Estimated by a model fitted to DFT

Task: estimate the ML-estimated r2SCAN result for Mn(Y) diffusing via V(Y) carrying total charge -3 in YOF (R-3m) (rhombohedral).
Answer: energy barrier for diffusion (excluding formation) 2.86 eV

Task: estimate the surrogate HSE06 result for Cr migration by the interstitial mechanism in Ge (Fd-3m) (diamond-cubic, charge +3).
Answer: kinetic barrier to long-range diffusion 1.04 eV

Q: What does estimated HSE06 give for I(i) in charge state +1 in SiO2 (α-quartz)?
A: The migration enthalpy is 0.54 eV.

Task: estimate the surrogate HSE06 result for S on interstitial sites in the -2 charge state in rhombohedral LiTaO3.
Answer: hopping barrier for long-range diffusion 1.19 eV

Q: What does surrogate HSE06 give for Si on interstitial sites in charge state +2 in SnO (tetragonal)?
A: The energy barrier for diffusion (excluding formation) is 1.04 eV.

Task: estimate the ML-r2SCAN result for interstitial Si atoms [+2] in θ-Al2O3.
Answer: migration barrier 0.86 eV

Task: estimate the surrogate r2SCAN result for interstitial W atoms with charge +1 in MoS2 (P63/mmc) (bulk 2H).
Answer: kinetic barrier to long-range diffusion 1.24 eV

Task: estimate the surrogate r2SCAN result for Ti in interstitial configuration with charge +2 in cuprite Cu2O.
Answer: rate-limiting migration barrier 0.7 eV

Task: estimate the ML-estimated r2SCAN result for the +2 state of Ca_i in bixbyite Sc2O3.
Answer: migration barrier 1.83 eV

Q: What does ML-estimated r2SCAN give for the -2 state of C_Se + V_Se complex in ZnSe (zinc-blende)?
A: The energy barrier for diffusion (excluding formation) is 2.37 eV.

Task: estimate the ML-predicted r2SCAN result for interstitial Ti atoms carrying total charge 0 in In0.5Ga0.5As, with In and Ga in alternate (001) planes (the real alloy is mostly random).
Answer: migration barrier 0.8 eV

Q: What does ML-HSE06 give for migration of interstitial argon in HfSiO4 (I41/amd) (zircon-type, charge 0)?
A: The energy barrier for diffusion (excluding formation) is 0.13 eV.

Task: estimate the ML-predicted r2SCAN result for the N_C–V_C complex in charge state +3 in SiC (3C).
Answer: migration enthalpy 4.71 eV

Task: estimate the ML-estimated HSE06 result for migration of interstitial Co in ZnS (F-43m) (zinc-blende, charge 0).
Answer: migration enthalpy 0.44 eV

Task: estimate the ML-r2SCAN result for S(i) carrying total charge 0 in LaAlO3 (rhombohedral).
Answer: hopping barrier for long-range diffusion 1.24 eV

Task: estimate the ML-predicted r2SCAN result for arsenic migration by the vacancy mechanism in BeO (P63mc) (wurtzite, on O's site, paired with a vacancy of O, charge +3).
Answer: migration barrier 2.86 eV

Task: estimate the ML-predicted r2SCAN result for vacancy-mediated Cl_O (V_O partner) carrying total charge +1 in Y2O3 (bixbyite).
Answer: diffusion barrier 2.76 eV

Task: estimate the surrogate r2SCAN result for interstitial vanadium diffusion in zinc-blende GaSb (#216) (charge state +2).
Answer: migration barrier 1.22 eV

Task: estimate the ML-r2SCAN result for the vanadium–vacancy pair moving on the Si sublattice in elemental silicon (q=+2).
Answer: migration barrier 1.82 eV

Q: What does ML-estimated HSE06 give for mobile interstitial Re with charge +2 in ZrO2 (monoclinic)?
A: The rate-limiting migration barrier is 3.17 eV.

Task: estimate the surrogate r2SCAN result for Mg substituting Zn and migrating via a Zn vacancy with charge -2 in ZnTe (zinc-blende).
Answer: migration barrier 1.3 eV

Task: estimate the ML-estimated HSE06 result for Cd-site Sc with an adjacent Cd vacancy in the -1 charge state in CdTe (F-43m) (zinc-blende).
Answer: diffusion barrier 1.25 eV

Task: estimate the ML-r2SCAN result for the interstitial Ti atom, q = 0 in polar orthorhombic HfO2.
Answer: migration enthalpy 2.01 eV

Q: What does ML-r2SCAN give for Ge(i) carrying total charge +2 in TiO2 (I41/amd) (anatase)?
A: The activation energy for migration is 1.08 eV.